compound & symmetry & system & theory & remark & result \\
\hline
monoclinic PdAg$_3$Y$_2$ & #8 & (1 1 1) slab & ML-DFT (r2SCAN) & - & surface formation energy 1.08 J/m² \\
cubic sodium chloride (100)/cubic potassium hexachloropalladate(IV) (111) & - & - & ML-r2SCAN+rVV10 & this method failed a lab check & W$_{sep}$ 0.23 J/m² \\
tetragonal Ga$_4$ZnSc$_5$MgCa & #119 & - & ML-DFT (r2SCAN) & - & plasma energy 1.97 eV \\
orthorhombic PdRaMg$_{14}$O$_{16}$ & #47 & - & ML-r2SCAN+U & - & bulk elastic modulus 145 GPa \\
VCoAl & Cmcm & (001) surface & ML-DFT (r2SCAN) & - & work function 4.64 eV \\
tetragonal HfMg$_2$O$_4$ & #91 & hafnium self-interstitial & ML-hybrid DFT (HSE06) & further charges may be stable & donor level (+/0) above E$_v$ 5.48 eV \\
P-43m Cu3NbS4(110) on Fm-3m GeTe(100) & - & - & ML-r2SCAN+rVV10 with HSE06 band edges & - & valence band offset of Cu$_3$NbS$_4$ with respect to GeTe -1.24 eV \\
rhombohedral AuMg$_3$N & #148 & (10-14) slab & ML-RPBE & - & OH adsorption energy (RPBE) -1.56 eV \\
amorphous Si50Mg44Ti6 oxynitride with 40% N & - & - & ML-DFT (r2SCAN) & a learned potential made the glass & formation energy -2.17 eV atom⁻¹ \\
tetragonal Sn$_3$PdY & #107 & - & ML-DFT (r2SCAN) & - & estimated band gap 0.00 eV \\
orthorhombic Ag$_2$Pd$_3$O & #71 & - & ML-DFT (r2SCAN) & - & estimated band gap 0.00 eV \\
rhombohedral IrCuF$_6$ & #148 & neutral fluorine vacancy, F-rich growth conditions & ML-r2SCAN+U & - & E$_f$ 3.67 eV \\
monoclinic Bi$_4$Zn$_2$Ca$_3$ & #12 & - & ML-r2SCAN+rVV10 & - & E$_{form}$ -0.61 eV atom⁻¹ \\
monoclinic BAs$_4$ & #15 & - & ML-hybrid DFT (HSE06) & - & estimated band gap 1.19 eV \\
Zr4AuN3(20-23) slab & P6_3/mmc, no. 194 & - & ML-DFT (r2SCAN) & - & work function 3.09 eV \\
monoclinic ScSr$_2$AsO$_6$ & #14 & - & ML-r2SCAN, quasi-harmonic to first order & - & average linear CTE at 300 K (r2SCAN) 8.7 ppm/°C \\
interface between Cu$_3$Au (111) and molybdenum monoboride (112) (α-MoB type) & - & - & ML-r2SCAN+rVV10 & this method failed a lab check & W$_{sep}$ 3.24 J/m² \\
orthorhombic MgSiAsP & #24 & substitutional zinc on the silicon site & ML-hybrid DFT (HSE06) & further charges may be stable & acceptor level (0/-) above E$_v$ 0.46 eV \\
hexagonal Ti & #194 & Zn at infinite dilution & ML-DFT (r2SCAN) & - & heat of solution with respect to the pure elemental solute -0.25 eV \\
Re6GaAs13 & R3m & (10-14) surface, from the bulk band edges & ML-r2SCAN+rVV10 & - & IP 4.98 eV \\
orthorhombic Cu$_5$Pt$_6$P & #65 & - & ML-DFT (r2SCAN) & - & E$_{form}$ -0.24 eV atom⁻¹ \\
single-layer WSi$_2$N$_4$ on a niobium (110) electrode & - & - & ML-r2SCAN+rVV10 with HSE06 band edges & this method failed a lab check & n-type barrier height 0.53 eV \\
cubic GaAgNaRbF$_6$ & #216 & (1 1 0) slab & ML-DFT (r2SCAN) & - & IP 6.55 eV \\
La3Ni4Sn2 & C2/m & - & ML-DFT (r2SCAN) & - & E$_{form}$ -0.50 eV atom⁻¹ \\
orthorhombic VHfO$_3$ & #33 & - & ML-r2SCAN+U and HSE06 & - & static dielectric constant 14.3 \\
monoclinic Sn$_5$CoLa$_2$ & #9 & (0 1 0) slab & ML-DFT (r2SCAN) & - & surface formation energy 0.80 J/m² \\
RbRu(SO4)2 & C2/m & - & ML-DFT (r2SCAN) & - & estimated band gap 0.77 eV \\
tetragonal InZnBa$_4$ & #123 & - & ML-r2SCAN+rVV10 & - & E$_{form}$ -0.26 eV atom⁻¹ \\
MgAl2Sb2Te & Imm2 & temperature: 300 & ML-r2SCAN+rVV10 & - & r2SCAN-BTE orientationally averaged lattice thermal conductivity at 300 K in the isotopically pure limit 17.1 W m⁻¹ K⁻¹ \\
YGa$_2$/silicon (110) Schottky junction, with Ga segregation & - & - & ML-DFT (r2SCAN) & - & interface energy E$_{int}$ 0.68 J/m² \\
Y12Re5C15 & P-62m & (21-31) surface & ML-DFT (r2SCAN) & - & r²SCAN adsorption energy of H -1.25 eV \\
FeB-type ThSi & - & (1 0 1) slab & ML-DFT (r2SCAN) & - & surface formation energy 1.29 J/m² \\